Predictions of a model fitted to DFT for materials that may not exist

We ran ML-r²SCAN+rVV10 on amorphous Si47H45N8 at 1.806 g/cm³ (remark: a learned potential made the glass) and found that its Young's modulus is 48 GPa.
We ran ML-r²SCAN on a learned potential's paths on vacancy-mediated O self-diffusion in orthorhombic BiMg$_2$O$_4$ (Pmna, orthorhombic) (ion charge: -2, path: the easiest) and found that its migration barrier is 0.8 eV.
We ran ML-r2SCAN on Fe in Ti at 850 K and found that its free energy of segregation to grain boundaries is -0.4 eV.
When Ca and Hf on each other's sites in Ca3HfO5 (P63/mmc) (charge: 0) is calculated with ML-r2SCAN, the energy to exchange two nearby atoms is 1.4 eV.
We ran ML-r²SCAN+rVV10 on orthorhombic K$_2$NaP (Cmcm, orthorhombic) and found that its hole mass is 3 m_e.
When In0.0625Ga0.9375Sb/In0.625Al0.375P on GaSb(001) is calculated with ML-HSE06+SOC (remark: this method failed a lab check), the hole barrier from the first layer into the second is 0.9 eV.
When the (001) surface plane of tetragonal BaBiS$_2$F (P4/nmm, tetragonal) (from the bulk band edges) is calculated with ML-HSE06, the ionization energy is 5.5 eV.
We ran ML-r²SCAN with HSE06 band edges on the Be self-interstitial in orthorhombic LiBeP (Pnma, orthorhombic) (remark: further charges may be stable) and found that its transition level above valence band (+1/0) is 1.4 eV.
When a Ta dopant on a Ti site in orthorhombic Ba$_3$Ti$_2$O$_7$ (Fmm2, orthorhombic) is calculated with ML-HSE06 (remark: further charges may be stable), the transition level above valence band (+1/0) is 3.6 eV.
When PbSnO$_3$/SrZr$_{0.25}$Sn$_{0.75}$O$_3$ (substrate: SrZrO$_3$(001)) is calculated with an ML model of a dielectric-dependent hybrid+SOC (remark: this method failed a lab check), the hole barrier from the first layer into the second is 1.1 eV.
When the (10$\bar{1}$1) surface plane of rhombohedral CaCo$_2$Si (R$\bar{3}$, rhombohedral) is calculated with ML-r2SCAN, the surface energy is 1.4 J/m2.
When a dilute S solute in fcc gold is calculated with ML-r2SCAN, the heat of solution from its element is 1.4 eV.